Estimates, from a fitted model

# ML-estimated band gap [eV]; ML-estimated electronic dielectric constant; ML-estimated Debye temperature θ_D [kelvins]
K2Zn0.95Cd0.05S2: 3.75 3.55 245
K2SnAg2O4: 2.52 3.51 229
Mg8Si6NiO21: 5.53 2.62 768
CaMg2S1.5Se1.5O12: 5.96 2.63 462
Sn3Zr2Se7: 0.86 11.4 192
CoSi2.1P3Ge0.9 [P21, No. 4]: 1.30 16.1 562
CdIn4As4S: 0.59 10.5 226
ZnTbRbS3: 3.22 4.61 238